Estimated by a model fitted to DFT

1. K2O(111) (Fm-3m) covered by PrSF(001) (P4/nmm): surrogate r2SCAN+rVV10 work of separation 0.4 J/m²
2. MoB2(01−12)–Bi(0001) interface: surrogate r2SCAN+rVV10 (remark: this method has passed no lab check, and failed one on pairs that react) work of separation 1.4 J/m²
3. HfO2(10-1) (P2_1/c) covered by CrB(111) (Cmcm): surrogate r2SCAN+rVV10 (remark: this method failed a lab check: work of separation) work of separation 1.9 J/m²
4. Sr-terminated SrSnO3(010)–Zn(0001) interface: surrogate r2SCAN+rVV10 (remark: this method failed a lab check: a work of adhesion's change between two substrates) work of separation 0.9 J/m²
5. YZn(110) (Pm-3m) covered by TiN(100) (Fm-3m): surrogate r2SCAN+rVV10 work of separation 2 J/m²
6. corundum-type In2O3(01−12)–V(110) interface: surrogate r2SCAN+rVV10 (remark: this method failed a lab check: a work of adhesion's change between two substrates) work of separation 4.1 J/m²
7. ZnWO4(010) (P2/c) covered by Pd3S(110) (Cmcm): surrogate r2SCAN+rVV10 (remark: this method failed a lab check: work of separation) work of separation 0.8 J/m²
8. Mg2Si(110) (Fm-3m) covered by GeSe(100) (Pnma): surrogate r2SCAN+rVV10 work of separation 0.9 J/m²